# Approximate values from a learned model for real and hypothetical materials

Calculations on the (110) surface of Bi$_{2}$Ge$_{2}$O$_{7}$ (C2/m, monoclinic) (from the bulk band edges) with ML-HSE06 yield a valence band maximum below the vacuum level of 6.89 eV.

Calculations on Li$_{6}$SbN (Cmme, orthorhombic) (at T = 300 K) with ML-r2SCAN yield a k$_{L}$ (no isotope scattering) of 2.93 W/mK.

With ML-HSE06, we obtain for Pb$_{6}$O$_{11}$ (P-1, triclinic) a high-frequency dielectric constant ε$_{∞}$ of 5.75.

With ML-r2SCAN, we obtain for amorphous HfO$_{2}$ with a Ga$_{3}$Re overlayer, with 2 interfacial O atoms per nm² (remark: a learned potential made the glass) a work per unit area to separate the interface without relaxation of 1.77 J m-2.

Calculations on In0.25Ga0.75As0.125Sb0.875/InAs0.75Sb0.25 on InP(001) with ML-HSE06 + SOC (remark: this method failed a lab check) yield a barrier height for holes going from In$_{0.25}$Ga$_{0.75}$As$_{0.125}$Sb$_{0.875}$ to InAs$_{0.75}$Sb$_{0.25}$ of 0.37 eV.

Calculations on Au$_{3}$PdCu$_{2}$Ti$_{3}$ (P4$_{3}$32, cubic) with ML-r2SCAN yield a plasma frequency of 2.00 eV.

Calculations on AuCsSbSe$_{2}$ (P-1, triclinic) with ML-r²SCAN+rVV10 yield a bulk modulus B$_{0}$ of 17.9 GPa.

With ML-HSE06 + SOC, we obtain for In0.1875Al0.75Ga0.0625As/Hg0.375Zn0.625S0.6875Se0.25Te0.0625 on GaAs(001) (remark: this method failed a lab check) a barrier height for electrons going from In$_{0.1875}$Al$_{0.75}$Ga$_{0.0625}$As to Hg$_{0.375}$Zn$_{0.625}$S$_{0.6875}$Se$_{0.25}$Te$_{0.0625}$ of -0.88 eV.

Calculations on Sr$_{3}$V$_{2}$O$_{8}$ (01-12) with a WN (0001) overlayer with ML-r²SCAN+rVV10 (remark: this method failed a lab check) yield a work of separation W$_{sep}$ of 1.81 J m-2.

Calculations on a Ge monovacancy (VGe) in GeSbSe (P2$_{1}$, monoclinic) with ML-DD-RSH-CAM (remark: further charges may be stable) yield an ε(−/0) − E$_{v}$ of 0.70 eV.

Calculations on the (201) surface of Cs8Mn4Sn3GeSe16 (Cmmm) (from the bulk band edges) with ML-r²SCAN+rVV10 yield a valence band maximum below the vacuum level of 4.32 eV.

With ML-r2SCAN, we obtain for K15Nb2Os2O16 (I4/m) a predicted electronic band gap of 0.81 eV.

With ML-r²SCAN+rVV10 with HSE06 band edges, we obtain for Pbam Ca2SnO4(010) on Fd-3m Ge(111) a barrier height for holes going from Ca$_{2}$SnO$_{4}$ to Ge of -3.24 eV.

Calculations on YRu2RhB (P4/mmm) with ML-r2SCAN (remark: without LO-TO splitting) yield a highest optical phonon frequency at Γ of 563 cm^-1.

Calculations on amorphous Ta60Ti31Zr9 oxide with ML-r²SCAN+rVV10 (remark: a learned potential made the glass) yield a Young's modulus of 101 GPa.

With ML-HSE06, we obtain for the (01-12) surface of IrZn$_{2}$MgO$_{6}$ (R3, rhombohedral) (from the bulk band edges) a valence band maximum below the vacuum level of 6.78 eV.

With ML-r²SCAN on a learned potential's paths, we obtain for migration of the N vacancy in Hf$_{5}$N$_{4}$ (I4/m, tetragonal) (path: the easiest) an E$_{mig}$ of 3.18 eV.

Calculations on InAlSr (Pnma, orthorhombic) with ML-r²SCAN+rVV10 yield a shear modulus of elasticity of 30.9 GPa.

With ML-r2SCAN, we obtain for a neutral Na monovacancy (VNa) in Bi$_{5}$Au$_{3}$Na$_{2}$ (Ibam, orthorhombic) (μ_Na at the Na-rich limit) a formation energy of 1.32 eV.

With ML-r²SCAN+U, we obtain for Mn8CrBi2O14 (P-4m2) a bulk modulus B$_{0}$ of 105 GPa.

Calculations on NiNb4Mn5 (P4/mmm) with ML-r2SCAN yield a shear modulus of elasticity of 73 GPa.

With ML-r²SCAN+U, we obtain for the (101) surface of Hf$_{2}$Au$_{2}$O$_{5}$ (P2/m, monoclinic) a γ$_{surf}$ of 0.83 J m-2.

Calculations on Co$_{4}$Fe$_{4}$Mn$_{3}$TiSi$_{4}$ (R-3m, rhombohedral) with ML-r2SCAN yield a bulk modulus B$_{0}$ of 234 GPa.

With ML-r2SCAN, we obtain for a solid solution of iodine in copper at a temperature of 750 K a GB segregation free energy of -1.27 eV.